Surrogate-model predictions

* cubic Ag(110) grown on cubic ScF3(110): ML-estimated r2SCAN+rVV10 (remark: this method failed a lab check: work of separation) work of separation (WoS) 0.34 J/m^2
* tetragonal NbAs(103) grown on tetragonal Ba4As2O(001): ML-estimated r2SCAN+rVV10 (remark: this method failed a lab check: work of separation) work of separation (WoS) 0.83 J/m^2